Estimates, from a fitted model

For each compound: ML-estimated bandgap [electron volts]; ML-estimated bulk modulus [GPa]; ML-estimated Debye characteristic temperature [kelvin]; ML-estimated atomic volume [Å^3]
YBrO 5.78, 42.9, 261, 20.2
TlSe0.9O0.1 0.84, 25.6, 122, 28.0
PrC66 3.29, 250, 1338, 7.31
Lu0.27Tm0.73VO4 (I41/amd) 3.65, 140, 416, 12.95
K0.11H0.15Pb0.95Zn0.05O2.05 (I4/m, tetragonal) 2.02, 93, 239, 14.74
K2SnBr5.7I0.3 2.48, 12.9, 134, 34.0
K0.9Rb0.1Te2 1.03, 14.2, 137, 38.4
Co0.92Ni0.08TiO3 2.26, 181, 565, 10.28